To the reader: each result here is what a machine-learned model estimates the named functional would give, not a calculation or measurement. Some random noise has been added.

Property: segregation energy (final minus initial energy as the dopant leaves the semiconductor interior for the best interface site); system: an interstitial S atom sitting between the Ni2Ga3 (relaxed from COD 7221118) film and the Si(110) surface (remark: an idealized interface); estimated r2SCAN value: -2.2 eV.
Turning to the Lu5Si3/Si(001) interface with S on a host lattice site (remark: an idealized interface), the estimated r2SCAN interfacial segregation energy amounts to -3.31 eV.
Entry for interstitial Na in the interfacial region of HfRu/Si(110) (remark: an idealized interface): estimated r2SCAN segregation energy (negative when the best interface site is more stable than a site inside the semiconductor) = -1.1 eV.
System: the Cu_i defect at the interface between amorphous Ga2O3 and Ge(001) (remark: an idealized interface; a learned potential made the glass); functional: estimated r2SCAN; segregation energy (energy change on moving the dopant from inside the semiconductor to its most stable interface site): -1.2 eV.
We consider one Te atom in place of a host Ge atom where LaGe (relaxed from COD 7222537) meets Ge(110) (remark: an idealized interface), for which the estimated r2SCAN interface segregation energy (referenced to the dopant inside the semiconductor, negative if the best interface site attracts it) is -2.55 eV.
The segregation energy per dopant atom for a single Pd interstitial at the Si(001) face beneath a layer of amorphous Hf0.5Zr0.5O1.45N0.36 (remark: an idealized interface; a learned potential made the glass), according to estimated r2SCAN, is -0.3 eV.
